ML-r2SCAN+rVV10 gives KY2PaO6 (space group P-3m1) a bulk modulus of 123 GPa.